Estimates for ideal, clean interfaces

Crystal	Theory	Remark	W_sep [J m-2]
tetragonal Zr2Si(001)/orthorhombic Ca2Si(100) interface	ML-r2SCAN+rVV10	this method failed a lab check: work of separation	1.7
orthorhombic Na3AgO2(001)/kesterite-type Cu2ZnSnS4(100) interface	ML-r2SCAN+rVV10	-	0.7
Pm-3m HfRu(111) on Fm-3m Pd(100)	ML-r2SCAN+rVV10	-	4.8
NaCl-type NdSb(100)/CrB-type TaB(111) interface	ML-r2SCAN+rVV10	-	2.1
tetragonal AuI(001)/trigonal MgCl2(0001) interface	ML-r2SCAN+rVV10	-	0.2
hexagonal close-packed Os(10-11)/hexagonal Dy(10-10) interface	ML-r2SCAN+rVV10	-	4.2
ζ-Fe2N-type W2C(010)/CsCl-type HoRh(110) interface	ML-r2SCAN+rVV10	-	3.8
tetragonal Mo2B(101)/C49 ZrSi2(001) interface	ML-r2SCAN+rVV10	-	4